Learned estimates of DFT results for materials that may not exist (not calculations):

amorphous Ga47Ba44W9 oxide | ML-r2SCAN+rVV10 (remark: a learned potential made the glass) | gravimetric density 5.4 g cm⁻³
amorphous Hf63La37 oxide | ML-r2SCAN+rVV10 (remark: a learned potential made the glass) | gravimetric density 8.1 g cm⁻³
amorphous Sc76Si24 oxide | ML-r2SCAN+rVV10 (remark: a learned potential made the glass) | gravimetric density 3.5 g cm⁻³
amorphous Al69In31 oxide | ML-r2SCAN+rVV10 (remark: a learned potential made the glass) | gravimetric density 4.4 g cm⁻³
amorphous As17Ge12Se71 | ML-r2SCAN+rVV10 (remark: a learned potential made the glass) | gravimetric density 4.2 g cm⁻³
amorphous Si65B28Mg7 oxynitride with 67% N | ML-r2SCAN+rVV10 (remark: a learned potential made the glass) | gravimetric density 2.7 g cm⁻³
(SiO2)0.567(WO3)0.322(Ta2O5)0.111 glass | ML-r2SCAN+rVV10 (remark: a learned potential made the glass) | gravimetric density 4.3 g cm⁻³
(In2O3)0.454(Al2O3)0.227(SnO2)0.319 glass | ML-r2SCAN+rVV10 (remark: a learned potential made the glass) | gravimetric density 6.0 g cm⁻³
Zr0.87Si0.1Sc0.03O1.142N0.562 glass | ML-r2SCAN+rVV10 (remark: a learned potential made the glass) | gravimetric density 5.3 g cm⁻³
amorphous Si65Mg17Co18 oxynitride with 22% N | ML-r2SCAN+rVV10 (remark: a learned potential made the glass) | gravimetric density 3.0 g cm⁻³
(In2O3)0.307(SiO2)0.601(ZnO)0.092 glass | ML-r2SCAN+rVV10 (remark: a learned potential made the glass) | gravimetric density 4.6 g cm⁻³
In12Sb19Se69 glass | ML-r2SCAN+rVV10 (remark: a learned potential made the glass) | gravimetric density 5.1 g cm⁻³
Si51Se49 glass | ML-r2SCAN+rVV10 (remark: a learned potential made the glass) | gravimetric density 3.2 g cm⁻³
Ba0.51Al0.32Si0.17O0.75N0.386 glass | ML-r2SCAN+rVV10 (remark: a learned potential made the glass) | gravimetric density 4.6 g cm⁻³
amorphous In57Y27Sb16 oxide | ML-r2SCAN+rVV10 (remark: a learned potential made the glass) | gravimetric density 6.3 g cm⁻³
(ZnO)0.42(TiO2)0.39(SiO2)0.19 glass | ML-r2SCAN+rVV10 (remark: a learned potential made the glass) | gravimetric density 4.2 g cm⁻³
Ge29Te43Se28 glass | ML-r2SCAN+rVV10 (remark: a learned potential made the glass) | gravimetric density 4.9 g cm⁻³
(P2O5)0.29(Ta2O5)0.237(HfO2)0.351(SiO2)0.122 glass | ML-r2SCAN+rVV10 (remark: a learned potential made the glass) | gravimetric density 5.3 g cm⁻³
(TeO2)0.607(La2O3)0.19(HfO2)0.202 glass | ML-r2SCAN+rVV10 (remark: a learned potential made the glass) | gravimetric density 6.1 g cm⁻³
Al0.68Hf0.32O0.664N0.664 glass | ML-r2SCAN+rVV10 (remark: a learned potential made the glass) | gravimetric density 5.8 g cm⁻³
(Ta2O5)0.73(Al2O3)0.18(B2O3)0.09 glass | ML-r2SCAN+rVV10 (remark: a learned potential made the glass) | gravimetric density 6.5 g cm⁻³
Si0.75Ca0.25O0.667N0.722 glass | ML-r2SCAN+rVV10 (remark: a learned potential made the glass) | gravimetric density 2.8 g cm⁻³
(SnO2)0.604(ZnO)0.25(ZrO2)0.104(In2O3)0.042 glass | ML-r2SCAN+rVV10 (remark: a learned potential made the glass) | gravimetric density 6.3 g cm⁻³
Si0.68Zr0.32O1.31N0.46 glass | ML-r2SCAN+rVV10 (remark: a learned potential made the glass) | gravimetric density 3.5 g cm⁻³